Machine-learning estimates:

ML-r2SCAN meta-GGA run on MnSc2S4 [C2/m, No. 12] finished: electron effective mass m* = 0.80 m_e
ML-HSE06 hybrid DFT run on Sr4LiAgI5Br5 [P1, No. 1] (remark: without LO-TO splitting) finished: highest Γ-point phonon frequency = 226 cm⁻¹
ML-r2SCAN meta-GGA run on amorphous B:H (74 at.% H) (remark: a learned potential made the glass) finished: energy of formation = -0.87 eV/atom
ML-r2SCAN meta-GGA run on film of Zr3Pt on a-ZrO2, with 2 interfacial O atoms per nm² (remark: a learned potential made the glass) finished: work of separation W_sep without relaxation = 4.20 J m⁻²
ML-r2SCAN with HSE06 band edges run on Li5ReO6 [C2/m, No. 12], Zn_Li center, in the growth that favours it most (remark: further charges may be stable) finished: midgap formation energy = -0.94 eV
ML-r2SCAN+rVV10 run on CsBiSiS4 [P21/c] finished: enthalpy of formation = -0.95 eV/atom
ML-r2SCAN meta-GGA run on film of Fe3Re on a-Al2O3 (remark: a learned potential made the glass; this method failed a lab check) finished: EWF = 4.36 eV
ML-r2SCAN+rVV10 run on Tl3TiS2(0001) surface [R3m, No. 160] finished: surface energy = 0.34 J m⁻²
ML-r2SCAN meta-GGA run on Ca5Zn [P4/mmm, No. 123] finished: bulk elastic modulus = 21.3 GPa
ML-r2SCAN+rVV10 run on film of Cu2ZnSiTe4(110) (I-42m) on 6H SiC(10-10) (remark: this method failed a lab check) finished: work of separation = 1.88 J m⁻²
ML-r2SCAN meta-GGA run on V2WN5(110) surface [C2/m, No. 12] finished: surface energy = 0.76 J m⁻²
ML-r2SCAN+rVV10 run on Sr3SbS5 [Pnma, No. 62] (remark: without LO-TO splitting) finished: highest Γ-point phonon frequency = 354 cm⁻¹
ML-r2SCAN+rVV10 with HSE06 band edges run on Cd(0001)/Zr-ended CaZrO3(010) (orthorhombic perovskite structure) stack finished: φ_Bn = 2.02 eV
ML-r2SCAN meta-GGA run on PbHo2Se4 [Pnma, No. 62] finished: bulk elastic modulus = 55 GPa
ML-RPBE run on PdCuB(110) surface [Fdd2, No. 43] finished: RPBE-calculated hydrogen adsorption energy ΔE_H* = -0.32 eV
ML-r2SCAN+U run on LiCoP2O7 [P2_1/c, No. 14], at 300 K finished: isotopically pure lattice thermal conductivity = 3.4 W/m-K
ML-HSE06 with spin–orbit coupling run on Zn0.3125Cd0.6875S0.25Se0.5625Te0.1875/GaSb heterostructure, strained to GaSb (001) (remark: this method failed a lab check) finished: valence band offset (first layer relative to the second layer) = -1.20 eV
an ML model of the study of adsorption in HSE06+D4 (starting from r2SCAN's structures) run on Mn7Zn7B7Te2Pd3(501) surface [C222_1, No. 20] finished: adsorption energy E_ads of CO calculated using HSE06 with the D4 dispersion correction = -1.43 eV
ML-r2SCAN+rVV10 run on Se17H13BiF2N2O [P-1] finished: m_h* = 4.7 m_e
ML-r2SCAN meta-GGA run on La2Fe14C [P4_2/mnm, No. 136], interchange of one La atom and one C atom, charge: 0 finished: antisite pair formation energy (nearby sites) = 4.73 eV
ML-r2SCAN meta-GGA run on Hf5As4 [P63/mcm], (10-10) surface finished: work function Φ = 4.07 eV
ML-r2SCAN with HSE06's shift run on amorphous boron silicon oxide (B0.76Si0.24O1.62) (remark: a learned potential made the glass; this method failed a lab check) finished: estimated optical band gap (Tauc) = 8.05 eV
ML-r2SCAN meta-GGA run on Sc6Ag2SnRh2 [Immm, No. 71] finished: estimated energy band gap = 0.00 eV
ML-r2SCAN meta-GGA run on TiGe11N16 [Pm, No. 6], V_N^{0} center, N-rich finished: formation enthalpy = 2.20 eV